ML-r2SCAN meta-GGA gives TaIr2Sn2 intermetallic (space group P4/nmm) a bulk modulus under hydrostatic loading of 165 GPa.
ML-r2SCAN meta-GGA gives Dy4NiIn intermetallic (space group F-43m) a spectral reflectance R(λ) at 550 nm of 53.4 %.
ML-r2SCAN meta-GGA gives BiMg2O2(VO4) (space group C2/m) a refractive index n of 1.96.
ML-r2SCAN shifted to the HSE06 gap predicts that Ca2Mg2Pb2Se3O3 (space group P-1) has a predicted E_onset − Eg of 0.242 eV.
ML-r2SCAN+SOC gives Fr2LiNbTe4MoS4 (space group P2) a conduction-electron spin splitting of 1.9 meV.
ML-r2SCAN meta-GGA predicts that Zn4In2Rh5 intermetallic (space group P-1) has a density of states at the Fermi level of 0.337 per eV per atom.
ML-r2SCAN+rVV10 and r2SCAN predicts that InAsSe (space group Pm) has a largest longitudinal piezoelectric charge coefficient of 9.9 pC/N.
ML-r2SCAN+U gives TlLuFeO3 (space group Cmcm) a spacing of the two lowest conduction bands in the spin channel of the CBM of 0.34 eV.